Surrogate-model predictions

Formula & Functional & Remark & Interfacial work of separation [J m-2] \\
\hline
face-centered cubic Th(100) on rhombohedral KLaO$_{2}$(10$\bar{1}$4) & estimated r2SCAN+rVV10 & this method failed a lab check: work of separation & 0.76 \\
orthorhombic SrSi$_{6}$N$_{8}$(010) on tetragonal Ag$_{2}$BaGeS$_{4}$(110) & estimated r2SCAN+rVV10 & - & 1.14 \\
cubic ScPt$_{3}$(100) on hexagonal Ti$_{2}$GaC(0001) & estimated r2SCAN+rVV10 & - & 5.6 \\
antifluorite Rh$_{2}$P(111) on inverse perovskite Ti$_{3}$InN(111) & estimated r2SCAN+rVV10 & - & 3.69 \\
Pnma Nb2C(100) on Cm InGa3N4(010) [wurtzite (11-20)] & estimated r2SCAN+rVV10 & this method failed a lab check: work of separation & 3.13 \\
rhombohedral KLaS$_{2}$(10$\bar{1}$4) on tetragonal Ba$_{2}$ZrO$_{4}$(001) & estimated r2SCAN+rVV10 & - & 1.12 \\
cubic TaN(100) on tetragonal MnF$_{2}$(100) & estimated r2SCAN+rVV10 & this method failed a lab check: work of separation & 1.29 \\
inverse perovskite K$_{3}$AuO(100) on pyroxene-type BiGaO$_{3}$(001) & estimated r2SCAN+rVV10 & - & 0.79 \\
Fm-3m Pd(111) on Fm-3m Li2S(111) & estimated r2SCAN+rVV10 & this method failed a lab check: work of separation & 1.07 \\
cubic PdCu$_{3}$(110) on hexagonal C(0001) & estimated r2SCAN+rVV10 & - & 0.68 \\
cubic V$_{3}$Sn(100) on tetragonal Co$_{2}$B(110) & estimated r2SCAN+rVV10 & - & 4.96 \\
tetragonal Pd$_{4}$S(100) on δ-TaNi$_{3}$(100) & estimated r2SCAN+rVV10 & - & 4.17 \\
trigonal SiTe$_{2}$(0001) on cubic KCl(100) & estimated r2SCAN+rVV10 & this method failed a lab check: work of separation & 0.18 \\
cubic HfN(100) on fluorite-type RaF$_{2}$(111) & estimated r2SCAN+rVV10 & this method failed a lab check: work of separation & 0.84 \\
Pm-3m TiRu(100) on P63mc CdS(10-10) & estimated r2SCAN+rVV10 & this method failed a lab check: work of separation & 1.96 \\
P6/mmm MgB2(10-10) on R-3m SrNiF6(11-20) & estimated r2SCAN+rVV10 & this method failed a lab check: work of separation & 4.14 \\
P63/mmc Hf(0001) on Im-3m Na(110) & estimated r2SCAN+rVV10 & - & 1.28 \\
face-centered cubic Pb(110) on tetragonal BaS$_{3}$(100) & estimated r2SCAN+rVV10 & this method failed a lab check: work of separation & 0.51 \\
hexagonal ZrB$_{2}$(0001) on scheelite-type CaZnF$_{4}$(101) & estimated r2SCAN+rVV10 & this method failed a lab check: work of separation & 2.64 \\
Fm-3m Th(100) on P41212 SiO2(101) & estimated r2SCAN+rVV10 & this method failed a lab check: work of separation & 2.68 \\
Cmcm KCuO2(010) on I-42d CuGaSe2(101) & estimated r2SCAN+rVV10 & - & 0.31 \\
hexagonal Hf$_{2}$S(0001) on cubic YIr$_{2}$(100) & estimated r2SCAN+rVV10 & - & 4.54 \\
half-Heusler ZrCoBi(110) on cubic CuCl(110) & estimated r2SCAN+rVV10 & - & 1.25 \\
L12 VRh$_{3}$(110) on monoclinic MoO$_{2}$(10$\bar{1}$) & estimated r2SCAN+rVV10 & - & 2.88 \\
P6/mmm LaCu2(10-11) on Pnma IrSi(010) & estimated r2SCAN+rVV10 & - & 3.09 \\
Ibam SiS2(010) on F-43m GaP(100) & estimated r2SCAN+rVV10 & - & 0.34 \\
tetragonal Nb$_{4}$N$_{5}$(001) on hexagonal TiSe(10$\bar{1}$0) & estimated r2SCAN+rVV10 & - & 0.9 \\
face-centered cubic Pd(100) on tetragonal Nb$_{21}$S$_{8}$(110) & estimated r2SCAN+rVV10 & - & 4.71 \\
Pm-3n W(111) on Im-3m Ra(110) & estimated r2SCAN+rVV10 & - & 1.95 \\
Pnma Ni2Ge(100) on C2/m TaSb2(20-1) & estimated r2SCAN+rVV10 & - & 2.02 \\
Pm-3m YZn(100) on I-42d SiO2(110) & estimated r2SCAN+rVV10 & this method failed a lab check: work of separation & 3.13 \\
tetragonal TaO$_{2}$(110) on hexagonal close-packed Os(0001) & estimated r2SCAN+rVV10 & - & 2.28 \\